Estimates for ideal, clean interfaces

## Pm-3m PrCd(111) on P6/mmm YB2(10-11)
ML-predicted r²SCAN+rVV10 results
work of separation: 2.1 J m-2